Surrogate-model predictions for materials that may not exist (not simulated directly):

Crystal & Space group & Case & Method & Adsorption energy ΔE_H calculated with HSE06+D4 [eV] \\
\hline
Sr2Al2SiO7 & P21 & (10-1) surface & an ML model of the study of adsorption in HSE06+D4 (starting from r2SCAN+rVV10's structures) & 1.07 \\